Machine-learning estimates, not calculations

ML-r2SCAN+rVV10 run on In4Sn3O12(001) with a WSi2(101) overlayer (remark: this method failed a lab check: work of separation) finished: work of separation = 2.8 J/m²
ML-r2SCAN+rVV10 run on Li2Se(111) with a Co2Si(101) overlayer (remark: this method failed a lab check: work of separation) finished: work of separation = 1.1 J/m²
ML-r2SCAN+rVV10 run on LaCrO3(001) with a tetragonal BaTiO3(110) overlayer finished: work of separation = 3.3 J/m²
ML-r2SCAN+rVV10 run on Na2O(110) with a Ni3S2(10-11) overlayer (remark: this method failed a lab check: work of separation) finished: work of separation = 0.9 J/m²
ML-r2SCAN+rVV10 run on I-42d CuGaSe2(101) on Pm-3m PbTiO3(110) finished: work of separation = 0.7 J/m²
ML-r2SCAN+rVV10 run on CuAu(101) on MoB2(10−14) (rhombohedral MoB2 structure) (remark: this method has passed no lab check, and failed one on pairs that react) finished: work of separation = 2.8 J/m²
ML-r2SCAN+rVV10 run on LaNi2(110) with a Rh(111) overlayer finished: work of separation = 4.1 J/m²
ML-r2SCAN+rVV10 run on P63/mmc Zr(0001) on P63/mmc Be(0001) finished: work of separation = 3.6 J/m²